Approximate values: calculated results with some random noise added.

We consider Sb_N at the Al0.25Ga0.75N/GaN(0001) interface (2D concentration of 2.85×10¹⁴ atoms per cm²), for which the approximate DFT (r2SCAN) E(solute at interface) − E(solute in bulk Al0.25Ga0.75N) is -0.50 eV.
Evaluating the segregation energy at the most favourable site for the Zr impurity in Ru at T = 850 K with approximate DFT (r2SCAN) gives about -1.1 eV.
Approximate HSE06+SOC ΔSBH for electrons for a-Ti0.33(Si,Ge)0.67/Si0.5Ge0.5 contact sample 4 with Sn incorporated on Ge site 4 (layer 2, neighbouring atoms: 1 Ti, 3 Ge, 1 Si): 0.14 eV.
The approximate DFT (r2SCAN) data give the dopant energy in bulk In0.25Ga0.75N relative to bulk GaN for the copper interstitial at the interface between In0.25Ga0.75N and the GaN(0001) substrate (2D concentration of 2.85×10¹⁴ atoms per cm²) as about -0.48 eV.
The predicted binding energy Eb ((C_O-Sc_Zr)^••••• from C_O^•••••• + Sc_Zr′, energy cost of separating the pair) for the (Sc_Zr + C_O) complex in monoclinic zirconium dioxide (#14) (remark: C_O(+6) may not be converged), using approximate PBE0, is 1.67 eV.
What does approximate hybrid DFT (HSE06) give for the E(solute at interface) − E(solute in bulk In0.5Al0.5As) of Fe_Al, Fe_Ga or Fe_In at the In0.5Al0.5As/In0.5Ga0.5As(001) interface (2D concentration of 1.44×10¹⁴ atoms per cm²)? -0.1 eV.
The short answer is that the approximate r²SCAN+rVV10 work of separation for Sr(001) on Al-ended V2AlC(0001) (211 MAX structure) is about 1.4 J m⁻².
For a system consisting of the (In_Hf + F_O) complex in m-hafnia (remark: the host may rearrange around In_Hf(+1)), the approximate hybrid DFT (HSE06) binding energy Eb (Fermi level at the host's own trapped hole's level, energy cost of separating the pair) is 0.36 eV.
In this work, the ΔSBH for electrons for Si-site In at the junction of amorphous Ti0.50(Si,Ge)0.50 with Si0.5Ge0.5 (sample no. 10, layer 3, site no. 1, local environment: 2 Ge, 2 Si) at the approximate r²SCAN (VASP, relaxed) level is about 0.41 eV.
Applied to As_N at the Al0.25Ga0.75N/GaN(0001) interface (2D concentration of 2.85×10¹⁴ atoms per cm²), approximate hybrid DFT (HSE06) gives the site energy when replacing nitrogen in the interior of Al0.25Ga0.75N, with the main interface site taken as zero as about 0.37 eV.
Modelling the (V_O + La_Hf) complex in HfZrO4 (HZO) (#7, ordered alloy phase) with approximate hybrid DFT (HSE06), one finds that the double donor level (2+/+) above Ev is about 0.16 eV.
Our approximate DFT (r2SCAN) estimate of the binding energy Eb ((F_O-N_O)^•••• from F_O^• + N_O^•••, energy cost of separating the pair) for the (N_O + F_O) complex in InGaZnO4 (IGZO) (#10, ordered alloy phase) (remark: F_O–N_O(+4) may not be converged; the host may rearrange around N_O(+3); N_O(+3) may not be converged) is about -1.43 eV.
Going by approximate PBE0, the double donor level (2+/+) above Ev for the (Ti_Hf + Al_Zr) complex in HfZrO4 (HZO) (#7, ordered alloy phase) (remark: the host may rearrange around Al_Zr–Ti_Hf(+1); the host may rearrange around Al_Zr–Ti_Hf(+2)) should be about 0.53 eV.
Checked the approximate DFT (r2SCAN) unrelaxed Wad for La3Cd on amorphous HfO2 (remark: a learned potential made the glass) and got 3.3 J m⁻².
